According to ML-DFT (r2SCAN), amorphous Te84Al13Ta3 oxide (remark: a learned potential made the glass) has a formation energy per atom of -1.68 eV per atom.

At the ML-DFT (r2SCAN) level, Zr8O3N(120) surface in P2/m, #10 shows a work function of 3.24 eV.

At the ML model of the study of a defect (r2SCAN, against HSE06's band edges, with one trapped carrier's self-interaction removed) level, interstitial H in Bi6MoO12 in R-3 (remark: further charges may be stable) shows a ΔE_f of the defect at midgap under optimal growth conditions for its formation of -0.03 eV.

At the ML-r2SCAN+rVV10 level, Ag2ZnSiSe3O(221) surface in Cm, #8 shows a γ_surf of 0.48 J/m2.

According to ML-hybrid DFT (HSE06), Mg replacing Al (Mg_Al) in CaAlF5 in C2/c, #15 (remark: further charges may be stable) has a charge-state transition level (0/-) referenced to the VBM of 1.74 eV.

According to ML-DFT (r2SCAN), Mn4Fe3(0001) surface in P6/mmm, #191 has a work function of 4.35 eV.

At the ML-r2SCAN+rVV10 level, the (112) surface of Cs2ZnGeTe4 in I-42m shows an E_vac − E_VBM of 4.42 eV.

According to ML-DFT (r2SCAN), a neutral vacancy on the Ni sublattice (V_Ni) in Ni2AlSi in P2_1/m, #11 (at the Ni-rich extreme) has a formation energy of 1.50 eV.